HfTa₂Ni₆Pt₁₉Ag₆Zn₂ (#164) by ML-DFT (r2SCAN) → largest atomic magnetic moment 1.01 μ_B
FePt₃C₄ (#85) by ML-r²SCAN+rVV10 → largest atomic magnetic moment 2.05 μ_B